Within ML-r²SCAN+rVV10, a RbF (100)/Ag₂BaGeS₄ (100) junction (remark: this method failed a lab check) is found to have a work of separation W_sep of 0.2 J m-2.
Within ML-r²SCAN, monoclinic Gd(SeO₄)F in C2/m is found to have an effective mass of electrons of 1.6 m0.
Within ML-r²SCAN+U, orthorhombic SrNiO₂ in Cmcm (remark: without LO-TO splitting) is found to have a highest-frequency Γ mode without LO–TO splitting of 616 cm^-1.
a-Al₀.₆Ga₀.₄O₁.₅ on top of 4H-SiC was studied in ML-r²SCAN with hybrid band edges (remark: a learned potential made the glass; this method failed a lab check), where its conduction-edge offset (Al₀.₆Ga₀.₄O₁.₅ minus 4H-SiC) equals 0.0 eV.
LiTlSrF6 in P-31c was studied in ML-r²SCAN, where its hole eff. mass equals 14 m0.
monoclinic Rb₂Bi(N₂)₄ in P2₁/c was studied in ML-r²SCAN, where its effective mass of electrons equals 3 m0.
a TaS₂ (0001)/PbSe (100) junction was studied in ML-r²SCAN+rVV10 (remark: this method failed a lab check), where its work of separation W_sep equals 0.5 J m-2.
P63/mcm Sc5Si3(0001) on Fd-3m Si(110) was studied in ML-r²SCAN+rVV10 (remark: this method failed a lab check), where its work of separation W_sep equals 2.6 J m-2.
trigonal NdY(AsO₄)₂ in P3₂21 was studied in ML-r²SCAN, where its hole eff. mass equals 5 m0.
Within ML-r²SCAN, O in Co at 800 K is found to have a free energy of grain boundary segregation of -1.0 eV.
orthorhombic K₇Ca₈Sc₈Ni(010) in Pnnm was studied in ML-r²SCAN, where its specific surface energy equals 0.3 J m-2.
ZnSnSb₂ (100) with a RhSi (111) overlayer was studied in ML-r²SCAN+rVV10 with HSE06 band edges (remark: this method failed a lab check), where its Schottky barrier height for electrons equals 0.4 eV.
Within an ML model of the study of adsorption in HSE06 (starting from r²SCAN+rVV10's structures), trigonal Sr₃Li₆Al₄Ag₂Pd₆(011̄2) in P3̄ is found to have an adsorption energy E_ads of S at the HSE06 level of -2.3 eV.
GaZrO4 in P-1 was studied in an ML model of an optimally tuned hybrid with spin-orbit coupling, where its predicted E_gap equals 5.6 eV.
Within ML-r²SCAN+rVV10, the Pb (100)/single-layer α-In₂Se₃ (tetrahedral In down) junction is found to have an unrelaxed separation energy per unit area of 0.3 J m-2.
Within ML-r²SCAN, monoclinic CsCaPS₄ in P2₁/m is found to have a high-frequency dielectric constant ε∞ (r2SCAN) of 3.8.
Ta₀.₅₁Ga₀.₃₇Hf₀.₁₂O₂.₀₇ glass was studied in ML-r²SCAN+rVV10 (remark: a learned potential made the glass), where its modulus of elasticity equals 96 GPa.
Within ML-HSE, monoclinic TlRh(SeO₄)₂ in C2/m is found to have a predicted E_gap of 2.9 eV.
monoclinic ordered Sb₂Te₁.₅S₁.₅(010) in Cm was studied in ML-RPBE, where its RPBE adsorption energy of H equals 0.6 eV.
Within ML-G0W0 with spin-orbit coupling, monoclinic TlPbO₂Br in P2₁/m is found to have a predicted E_gap of 2.4 eV.
InAs/In₀.₁₈₇₅Al₀.₇₅Ga₀.₀₆₂₅As, (001) orientation, at the in-plane lattice constant of GaSb was studied in ML-HSE06 with spin–orbit coupling (remark: this method failed a lab check), where its valence band offset Ev(InAs) − Ev(In₀.₁₈₇₅Al₀.₇₅Ga₀.₀₆₂₅As) equals 0.1 eV.
two-layer Nb₃TeBr₇ was studied in ML-r²SCAN+rVV10 (remark: this method failed a lab check), where its ideal work of separation equals 0.25 J m-2.
monoclinic Cu₃CdMnAsO₆ in C2 was studied in ML-r²SCAN+U, where its compression modulus equals 133 GPa.
Within ML-r²SCAN, tetragonal Lu₂Cu₂Ga in P4/mbm is found to have a G-modulus of 37 GPa.
Within ML-r²SCAN+rVV10 with HSE06 band edges, the NiTe₂/single-layer α-In₂Se₃ (tetrahedral In down) junction (remark: this method failed a lab check) is found to have a Schottky barrier height for electrons of 0.6 eV.
orthorhombic NaSrAlH₂Br₄ in Fdd2 was studied in ML-r²SCAN, where its hole eff. mass equals 6 m0.
NaW6Cl13 in P-1 was studied in ML-r²SCAN+U+rVV10, where its predicted E_gap equals 3.2 eV.
BaF₂ (110) on a SrIn₂O₄ (001) substrate, fit 3 was studied in ML-r²SCAN+rVV10 with HSE06 band edges, where its valence band offset Ev(BaF₂) − Ev(SrIn₂O₄) equals -2.9 eV.
Within ML-r²SCAN, V₄As₃ on ZnSe (110) is found to have an interfacial energy γ of 1.1 J m-2.
Within ML-HSE, orthorhombic Y₂Se₂S(011) in Immm (from the bulk band edges) is found to have a valence band maximum below the vacuum level of 6.2 eV.
Within ML-r²SCAN+rVV10 with HSE06 band edges, ScAuSn (110) on an AlGaAs₂ (112) [zincblende (110)] substrate is found to have a valence band offset Ev(ScAuSn) − Ev(AlGaAs₂) of 1.1 eV.
tetragonal YCuGa₆ in P4/mmm was studied in ML-r²SCAN, where its G-modulus equals 26 GPa.